Q: What does ML-hybrid DFT (HSE06) give for CeReSe3Cl13 in P42/m?
A: The estimated VBM–CBM gap is 2.06 eV.

Q: What does ML-r²SCAN+rVV10 give for the (132) surface of Cd3Te2Se in Imm2?
A: The surface energy σ is 0.40 J m-2.

Q: What does ML-DFT (r2SCAN) give for BaCa11Ta2TePb3N6 in P-3m1?
A: The resistivity ρ at 300 K is 43.4 micro-ohm cm.

Q: What does ML-r²SCAN+rVV10 give for a-Zr-Ta-Hf-Si-O (cation ratio Zr:Ta:Hf:Si = 37:32:24:7) (remark: a learned potential made the glass)?
A: The modulus of elasticity is 117 GPa.

Task: estimate the ML-DFT (r2SCAN) result for the (0001) surface of TlZn2(BO3)F2 in R32.
Answer: surface energy σ 0.24 J m-2

Task: estimate the ML-r²SCAN+rVV10 result for a NbN (100) contact to 1L-WSe2.
Answer: unrelaxed work of separation W_sep 0.89 J m-2

Q: What does ML-r²SCAN+rVV10 give for a-Zr27.2Hf11.1O31.4N30.2 (remark: a learned potential made the glass)?
A: The density is 6.89 g cm⁻³.

Task: estimate the ML-r²SCAN+rVV10 result for C18H24N2O4Pd in P-1.
Answer: electron effective mass 9.9 m₀